Machine-learning estimates, not calculations

Within surrogate HSE06 hybrid DFT, a complex of Hf replacing Si and Na replacing Si in ZrSiO4 (I41/amd) (remark: shallow levels aren't counted) is found to have an E(1−/0) - E_VBM of 1.39 eV.
A complex of Nb replacing Hf and Ta replacing Hf in monoclinic HfO2 (P21/c) was studied in ML-estimated HSE06 hybrid DFT (remark: shallow levels aren't counted), where its E(1−/0) - E_VBM equals 4.75 eV.
Within ML-estimated HSE06 hybrid DFT, C on O's site next to P on Y's site in cubic Y2O3 (Ia-3) (remark: shallow levels aren't counted) is found to have an E(4+/6+) - E_VBM of 2.1 eV.
A complex of As replacing B and Nb replacing B in h-BN (P63/mmc) was studied in estimated HSE06 hybrid DFT (remark: shallow levels aren't counted), where its E(2−/1−) - E_VBM equals 5.07 eV.
A complex of substitutional Pd and substitutional Ti in diamond cubic Si (Fd-3m) was studied in estimated HSE06 hybrid DFT (remark: shallow levels aren't counted), where its E(1−/0) - E_VBM equals 0.92 eV.
A complex of Te replacing O and Li at an interstitial site in quartz (SiO2) (P3221) was studied in ML-predicted HSE06 hybrid DFT (remark: shallow levels aren't counted), where its E(1+/2+) - E_VBM equals 0.88 eV.
Within surrogate HSE06 hybrid DFT, a complex of Na replacing Al and Cr at an interstitial site in corundum (Al2O3) (remark: shallow levels aren't counted) is found to have an E(1+/2+) - E_VBM of 0.66 eV.
Within ML-predicted HSE06 hybrid DFT, a complex of Al replacing Si and Sc replacing Hf in hafnon (HfSiO4) (remark: shallow levels aren't counted) is found to have an E(0/1+) - E_VBM of 0.26 eV.
A complex of Hf replacing Ga and a vacancy on the Ga sublattice in zincblende GaAs (F-43m) was studied in ML-HSE06 hybrid DFT (remark: shallow levels aren't counted), where its E(1−/0) - E_VBM equals 0.21 eV.
Within surrogate HSE06 hybrid DFT, a complex of B replacing W and Li at an interstitial site in 2H-WS2 (remark: shallow levels aren't counted) is found to have an E(2−/1−) - E_VBM of 0.59 eV.
A complex of Ga replacing Si and antisite N on the Si sublattice in β-Si3N4 was studied in ML-HSE06 hybrid DFT (remark: shallow levels aren't counted), where its E(0/1+) - E_VBM equals 0.64 eV.
O on C's site next to interstitial Cr in C (Fd-3m) was studied in estimated HSE06 hybrid DFT (remark: shallow levels aren't counted), where its E(0/1+) - E_VBM equals 2.48 eV.
A complex of I replacing Si and Zn replacing Si in 4H-SiC was studied in ML-predicted HSE06 hybrid DFT (remark: shallow levels aren't counted), where its E(1−/0) - E_VBM equals 2.02 eV.
Within ML-estimated HSE06 hybrid DFT, a complex of Cd replacing Zn and Li at an interstitial site in zincblende ZnS (remark: shallow levels aren't counted) is found to have an E(1−/1+) - E_VBM of 3.1 eV.